Task: estimate the ML-DD-RSH-CAM result for Cu on Ca's site in CaCu2Cl2 in P-3m1 (remark: further charges may be stable).
Answer: (0/−1) charge transition level above the VBM 1.3 eV

Q: What does ML-r2SCAN with HSE06 band edges give for an oxygen self-interstitial in SrGa$_{3}$Al$_{9}$O$_{19}$ in P6$_{3}$/mmc (remark: further charges may be stable)?
A: The (0/−1) charge transition level above the VBM is 3.0 eV.

Q: What does ML-r2SCAN with HSE06 band edges give for an antimony-site vacancy in NbPtSb in F$\bar{4}$3m (remark: further charges may be stable)?
A: The (0/−1) charge transition level above the VBM is 0.6 eV.

Q: What does ML-HSE06 give for lithium on the zinc site in AgZn$_{3}$InS$_{5}$ in P1 (remark: further charges may be stable)?
A: The (0/−1) charge transition level above the VBM is 0.1 eV.

Task: estimate the ML-r2SCAN with HSE06 band edges result for arsenic on the sulfur site in Ba$_{2}$HfOS$_{3}$ in Pnnm (remark: further charges may be stable).
Answer: (0/−1) charge transition level above the VBM 1.4 eV

Task: estimate the ML-DD-RSH-CAM result for magnesium on the strontium site in Sr$_{3}$(PO$_{4}$)$_{2}$ in R$\bar{3}$m (remark: further charges may be stable).
Answer: (0/−1) charge transition level above the VBM 7.6 eV

Task: estimate the ML-HSE06 result for potassium on the barium site in high-BaSi$_{2}$O$_{5}$ (remark: further charges may be stable).
Answer: (0/−1) charge transition level above the VBM 0.8 eV

Q: What does ML-DD-RSH-CAM give for S on As's site in Na6GaHgAs4 in P21 (remark: further charges may be stable)?
A: The (0/−1) charge transition level above the VBM is 1.0 eV.

Task: estimate the ML-HSE06 result for fluorine on the oxygen site in GeO in Pca2$_{1}$ (remark: further charges may be stable).
Answer: (0/−1) charge transition level above the VBM 1.7 eV

Task: estimate the ML-HSE06 result for aluminum on the silicon site in Ca$_{4}$MgSi$_{2}$N$_{6}$ in Fddd (remark: further charges may be stable).
Answer: (0/−1) charge transition level above the VBM 0.5 eV

Task: estimate the ML-r2SCAN with HSE06 band edges result for aluminum on the germanium site in KAcGe in Pnma (remark: further charges may be stable).
Answer: (0/−1) charge transition level above the VBM 0.5 eV

Task: estimate the ML-DD-RSH-CAM result for calcium on the tin site in CaSnO$_{3}$ in R3c (remark: further charges may be stable).
Answer: (0/−1) charge transition level above the VBM 2.0 eV

Q: What does ML-HSE06 give for a substitutional germanium dopant in P in Cmce (remark: further charges may be stable)?
A: The (0/−1) charge transition level above the VBM is 0.0 eV.

Task: estimate the ML-HSE06 result for zirconium on the yttrium site in BaY$_{2}$PdO$_{5}$ in P4/mbm (remark: further charges may be stable).
Answer: (0/−1) charge transition level above the VBM 3.3 eV

Q: What does ML-DD-RSH-CAM give for nitrogen on the sulfur site in Na$_{5}$TaWS$_{8}$ in P$\bar{4}$ (remark: further charges may be stable)?
A: The (0/−1) charge transition level above the VBM is 1.6 eV.

Task: estimate the ML-DD-RSH-CAM result for rubidium on the dysprosium site in RbDySe$_{2}$ in R$\bar{3}$m (remark: further charges may be stable; 4f levels left out).
Answer: (0/−1) charge transition level above the VBM 0.6 eV

Q: What does ML-r2SCAN with HSE06 band edges give for lithium on the zinc site in BaZnAsF in P4/nmm (remark: further charges may be stable)?
A: The (0/−1) charge transition level above the VBM is 0.0 eV.

Q: What does ML-HSE06 give for bromine on the oxygen site in Ba(OH)I in Pnma (remark: further charges may be stable)?
A: The (0/−1) charge transition level above the VBM is 3.1 eV.

Q: What does ML-HSE06 give for nitrogen on the oxygen site in Au$_{2}$(SeO$_{3}$)$_{2}$(SeO$_{4}$) in Cmc2$_{1}$ (remark: further charges may be stable)?
A: The (0/−1) charge transition level above the VBM is 2.3 eV.

Q: What does ML-r2SCAN+rVV10 with HSE06 band edges give for antimony on the tellurium site in InSiTe$_{3}$ in P$\bar{3}$1m (remark: further charges may be stable)?
A: The (0/−1) charge transition level above the VBM is 0.4 eV.

Q: What does ML-r2SCAN+rVV10 with HSE06 band edges give for carbon on the oxygen site in WO(P$_{2}$O$_{7}$) in C2/m (remark: further charges may be stable)?
A: The (0/−1) charge transition level above the VBM is 2.8 eV.

Q: What does ML-r2SCAN with HSE06 band edges give for silicon on the nitrogen site in C$_{12}$H$_{16}$N$_{2}$O in P$\bar{1}$ (remark: further charges may be stable)?
A: The (0/−1) charge transition level above the VBM is 2.9 eV.

Task: estimate the ML-HSE06 result for S on Cl's site in TaI2Cl2 in Immm (remark: further charges may be stable).
Answer: (0/−1) charge transition level above the VBM 1.1 eV

Q: What does ML-HSE06 give for Li on Zn's site in Ca3Zn3Mo2O12 in Ia-3d (remark: further charges may be stable)?
A: The (0/−1) charge transition level above the VBM is 0.8 eV.

Task: estimate the ML-HSE06 result for fluorine on the oxygen site in CaO$_{2}$ in C2/c (remark: further charges may be stable).
Answer: (0/−1) charge transition level above the VBM 1.7 eV

Task: estimate the ML-r2SCAN with HSE06 band edges result for Fe on Al's site in AgCd2AlTe4 in I-42m (remark: further charges may be stable).
Answer: (0/−1) charge transition level above the VBM 0.9 eV

Q: What does ML-DD-RSH-CAM give for N on S's site in CuAlGeS4 in I-4 (remark: further charges may be stable)?
A: The (0/−1) charge transition level above the VBM is 2.2 eV.

Q: What does ML-HSE06 give for hydrogen at an interstitial site in Li$_{2}$PdO$_{2}$ in Immm (remark: further charges may be stable)?
A: The (0/−1) charge transition level above the VBM is 2.5 eV.

Task: estimate the ML-DD-RSH-CAM result for niobium on the oxygen site in CsTaB$_{2}$O$_{6}$ in Pmn2$_{1}$ (remark: further charges may be stable).
Answer: (0/−1) charge transition level above the VBM 5.5 eV

Task: estimate the ML-r2SCAN+rVV10 with HSE06 band edges result for antimony on the tellurium site in Ag$_{3}$NbTe$_{2}$S$_{2}$ in Cmm2 (remark: further charges may be stable).
Answer: (0/−1) charge transition level above the VBM 0.6 eV

Task: estimate the ML-r2SCAN with HSE06 band edges result for chlorine on the oxygen site in AuOF in R$\bar{3}$ (remark: further charges may be stable).
Answer: (0/−1) charge transition level above the VBM 3.1 eV

Q: What does ML-DD-RSH-CAM give for tungsten on the tantalum site in Li$_{2}$CaTa$_{2}$O$_{7}$ in Fdd2 (remark: further charges may be stable)?
A: The (0/−1) charge transition level above the VBM is 5.1 eV.